These calculated values have been blurred a little, so none is exact.

Based on approximate r2SCAN, the migration barrier (at least along [0 0 1]) for C hopping between interstitial positions in zinc-blende BAs (q = -2) is estimated at 1.4 eV.
Applied to Mn migration by the interstitial mechanism in ZrO2 (P21/c, monoclinic, charge +3, unpaired electrons: 4), approximate HSE06 gives the migration barrier (along [1 0 1]) as 2.6 eV.
Density functional theory with approximate r2SCAN puts the migration barrier (along [1 0 1]) for Mn hopping between interstitial positions in monoclinic HfO2 (q = +2, unpaired electrons: 3) (remark: If the spin changes on the way, to 5 unpaired electrons, the barrier in r2SCAN could be as low as 2.97 eV; If the spin changes on the way, to 5 unpaired electrons, the barrier in HSE06 could be as low as 2.69 eV) at about 3.9 eV.
Approximate r2SCAN puts the migration barrier (in all three dimensions) for He hopping between interstitial positions in rock-salt TiC at about 0.28 eV.
The approximate HSE06 number for the migration barrier (in all three dimensions) of Cr hopping between interstitial positions in zinc-blende ZnS (q = +1, unpaired electrons: 5) is 0.70 eV.
For reference, the approximate HSE06 migration barrier (in all three dimensions) for diffusion of the Na_{Mg}-Va_{Mg} complex in rock-salt MgO (q = -3) (remark: The guest and the vacancy have formal charges of one sign, so they may repel, and be kept together only by the definition) is about 1.67 eV.
The approximate HSE06 migration barrier (in all three dimensions) for Hf migration by the interstitial mechanism in Si (Fd-3m, diamond-cubic, charge 0, unpaired electrons: 2) (remark: If the spin changes on the way, to 0 unpaired electrons, the barrier in HSE06 could be as low as 2.17 eV) is about 2.7 eV.
The approximate r2SCAN result for the migration barrier (in all three dimensions) of Ta migration by the vacancy mechanism in Ni (Fm-3m, fcc, on Ni's site, paired with a vacancy of Ni) is 0.85 eV.
The approximate HSE06 functional places the migration barrier (in all three dimensions) for diffusion of the B_{Si}-Va_{Si} complex in diamond-cubic Si (q = -1, unpaired electrons: 2) at about 1.92 eV.
Based on approximate r2SCAN, the migration barrier (in all three dimensions) for O hopping between interstitial positions in zinc-blende GaP (q = 0) is estimated at about 2.43 eV.
